Crystal & Method & Remark & Result \\
\hline
Imma SiB3(010) on Cmce P(010) & ML-r²SCAN+rVV10 with HSE06 band edges & - & VBO (SiB$_3$ − P) -1.38 eV \\
Fm-3m SrF2(110) on F-43m BeSe(110) & ML-r²SCAN+rVV10 with HSE06 band edges & - & VBO (SrF$_2$ − BeSe) -4.79 eV \\
Ia-3 Y2O3(110) on Pnma LaFeO3(001), fit 2 & ML-r²SCAN+rVV10 with HSE06 band edges & - & VBO (Y$_2$O$_3$ − LaFeO$_3$) -0.77 eV \\
Fd-3m Ge(110) on P42/mnm SnO2(100) & ML-r²SCAN+rVV10 with HSE06 band edges & - & VBO (Ge − SnO$_2$) 3.36 eV \\
P-3m1 Ge2Sb2Te5(0001) on P-6c2 BaTiSi3O9(0001) & ML-r²SCAN+rVV10 with HSE06 band edges & - & VBO (Ge$_2$Sb$_2$Te$_5$ − BaTiSi$_3$O$_9$) 3.21 eV \\
tricalcium tungstate (10$\bar{1}$)/AgSmOS(001) (P4/nmm) stack & ML-r²SCAN+rVV10 with HSE06 band edges & 4f levels left out & VBO (Ca$_3$WO$_6$ − AgSmOS) -2.35 eV \\
monoclinic zirconia(111)/KLaTe$_2$(10$\bar{1}$4) stack & ML-r²SCAN+rVV10 with HSE06 band edges & - & VBO (ZrO$_2$ − KLaTe$_2$) -3.03 eV \\
barium hexafluorosilicate (11$\bar{2}$0)/tungsten disulfide (0001) stack & ML-r²SCAN+rVV10 with HSE06 band edges & - & VBO (BaSiF$_6$ − WS$_2$) -4.94 eV \\